Calculated results with some random noise added

theta-Al2O3 (C2/m), N on O's site next to Si on Al's site by approximate HSE06 => binding energy evaluated at mid-gap 1.37 eV
Ge-I, V_Ge vacancy paired with a H_i interstitial by approximate HSE06 => binding energy of the complex formed via v_Ge(-2) + H_i(-1) → v_Ge–H_i(-3) 2.14 eV
4H-SiC (P63mc), nearest-neighbor pair of a Si atom occupying a C site and C replacing a Si atom by approximate HSE06 => thermodynamic +1/0 level above the valence band 0.25 eV
α-quartz SiO2, O vacancy directly beside the B_Si substitutional defect by approximate HSE06 => binding energy (positive if they attract) (B_Si(0) + v_O(0) → B_Si–v_O(0)) 3.05 eV
Hf0.5Zr0.5O2 in hafnia's polar orthorhombic form, with Hf and Zr in alternate (001) planes, nearest-neighbor pair of a H atom at an interstitial site and a missing Zr atom by approximate HSE06 (remark: v_Zr can rearrange into a lower defect) => energy lowering upon pairing, v_Zr(-4) + H_i(+1) → v_Zr–H_i(-3) 2.32 eV
NiSi (Pnma), Au_Ni–V_Ni complex, orthorhombic by approximate r2SCAN => diffusion barrier (along [0 1 0]) 2.93 eV
ferroelectric orthorhombic HfO2, nearest-neighbour configuration of Sr at a site normally held by Hf and substitutional C on the O site by approximate HSE06 => ε(+1/0) − E_V 3.4 eV
monoclinic ZrO2, Ti_Zr substitution by approximate HSE06 => (0/-1) level measured from the valence band maximum 3.65 eV
wurtzite AlN, first-neighbour pair formed by a vacancy left by a missing N atom and substitutional Sc on the Al site by approximate HSE06 => binding energy, neutral complex from neutral partners 0.73 eV
GeO2 (P3121), F migration by the interstitial mechanism, α-quartz, charge +1 by approximate r2SCAN => activation energy for migration (along [0 0 1]) 0.65 eV
cubic Y2O3 (Ia-3), O vacancy by approximate HSE06 (remark: at or just beyond a band edge in HSE06) => energy of the -1/-2 transition above the valence band top 6.2 eV
zinc-blende CdTe (F-43m), As on Te's site next to As on Te's site by approximate HSE06 (remark: the host may rearrange around As_Te(+1)) => binding energy of the pair in charge state +2 0.93 eV
c-silicon, substitutional gold atom complexed with the vanadium interstitial by approximate hybrid DFT (HSE06) => transition level ε(+1/0) measured from the VBM 0.01 eV